Estimated by a model fitted to DFT

Crystal, Symmetry, System, Method, Remark, Charge-state transition level (0/-) referenced to the VBM [eV]
polar orthorhombic hafnium dioxide, Pca2₁, Cr in an interstitial position next to a missing O atom, ML-predicted DFT-HSE06, shallow levels aren't counted, 4.95